Surrogate-model predictions

At the estimated HSE06 level, the nearest-neighbour pair of Na substituting for Hf and one Fe atom in place of a host Hf atom in HfO2 (Pca21) shows a binding energy (positive if they attract) (Fe_Hf(0) + Na_Hf(0) → Fe_Hf–Na_Hf(0)) of 0.77 eV.
According to ML-HSE06, the nearest-neighbour configuration of substitutional F on the C site and Be at an interstitial site in 4H-SiC (P63mc) has a binding energy for all-neutral constituents of 2.18 eV.